Calculated results with some random noise added

When Al on Zr's site next to Sc on Hf's site in HfZrO4 (Pc) (an ordered alloy) is calculated with approximate HSE06 (remark: Al_Zr–Sc_Hf(+2) can rearrange into a lower defect; the host may rearrange around Al_Zr–Sc_Hf(+2); Al_Zr–Sc_Hf can rearrange into a lower defect; the host may rearrange around Al_Zr(+1); the host may rearrange around Sc_Hf(+1)), the binding energy (positive if they attract) (Al_Zr(+1) + Sc_Hf(+1) → Al_Zr–Sc_Hf(+2)) is 1.16 eV.